Surrogate-model predictions

I4/mcm CoSn2(100) on Pm-3m LuMg(111) | ML-estimated r2SCAN+rVV10 | interfacial work of separation: 2.72 J m-2
AlTi4N3(0001) on LaMg3(100) | ML-estimated r2SCAN+rVV10 | interfacial work of separation: 2.37 J m-2
YNi2(100) on CaTi2O4(001) | ML-estimated r2SCAN+rVV10 | interfacial work of separation: 2.09 J m-2
ZnO2H2(001) on aluminum nitride (10-10) | ML-estimated r2SCAN+rVV10 | interfacial work of separation: 2.35 J m-2
LiGa(110) on Ir2Si(010) | ML-estimated r2SCAN+rVV10 | interfacial work of separation: 3.15 J m-2
FeCo(110) on yttrium scandate (001) | ML-estimated r2SCAN+rVV10 (remark: this method failed a lab check: work of separation) | interfacial work of separation: 1.79 J m-2
yttrium dihydride (111) on lead selenide (100) | ML-estimated r2SCAN+rVV10 (remark: this method failed a lab check: work of separation) | interfacial work of separation: 1.14 J m-2
CuAu(101)/zinc oxide (10−10) interface | ML-estimated r2SCAN+rVV10 (remark: this method failed a lab check: a work of adhesion's change between two substrates) | interfacial work of separation: 1.38 J m-2
tantalum carbide (100) on nickel carbide (10-14) | ML-estimated r2SCAN+rVV10 | interfacial work of separation: 3.47 J m-2
barium(110)/beryllium oxide (11−20) interface | ML-estimated r2SCAN+rVV10 (remark: this method failed a lab check: a work of adhesion's change between two substrates) | interfacial work of separation: 0.53 J m-2
hafnium disilicide (001) on aluminum(111) | ML-estimated r2SCAN+rVV10 | interfacial work of separation: 2.2 J m-2
ruthenium aluminide (110) on silver aluminate (10-10) | ML-estimated r2SCAN+rVV10 (remark: this method failed a lab check: work of separation) | interfacial work of separation: 1.93 J m-2
Ba2ZnN2(101) on indium antimonide (100) | ML-estimated r2SCAN+rVV10 | interfacial work of separation: 1.07 J m-2
niobium(110) on Hf3Te2(001) | ML-estimated r2SCAN+rVV10 | interfacial work of separation: 1.76 J m-2
potassium selenide (110) on antimony trisulfide (101) | ML-estimated r2SCAN+rVV10 | interfacial work of separation: 0.42 J m-2
SrNbO3(100) on Bi2In4S9(001) | ML-estimated r2SCAN+rVV10 (remark: this method failed a lab check: work of separation) | interfacial work of separation: 1.99 J m-2